ML estimates for possibly hypothetical materials:

- LiBeAlF6 (space group P-31c): ML-r2SCAN+rVV10 volume 9.49 Å³ per atom
- Mn18Sn2Hg4Sb3PdAu4 (space group P1, #1): ML-r²SCAN volume 18.9 Å³ per atom